Surrogate-model predictions

Compound & System & Functional & Binding energy (attraction positive) for As_N(0) + Li_Al(-1) → As_N–Li_Al(-1) [eV] \\
\hline
wurtzite AlN & Li_Al substitutional defect next to substitutional As on the N site & ML-HSE06 & 1.8 \\